Estimated by a model fitted to DFT

I4/mmm NbGa3(112) on Im-3m Mo(110) by surrogate r²SCAN+rVV10 => interfacial work of separation 4.44 J m-2
Pd(111) on a monazite-structured LaPO₄(001) substrate by surrogate r²SCAN+rVV10 (remark: this method failed a lab check: a work of adhesion's change between two substrates) => interfacial work of separation 0.9 J m-2
Si(111) (Fd3̄m) on top of Rb₂PtCl₆(111) (Fm3̄m) by surrogate r²SCAN+rVV10 => interfacial work of separation 1.15 J m-2
Os(0001) on Ti-ended Ti2GaC(0001) (211 MAX structure) by surrogate r²SCAN+rVV10 (remark: this method has passed no lab check, and failed one on pairs that react) => interfacial work of separation 5.77 J m-2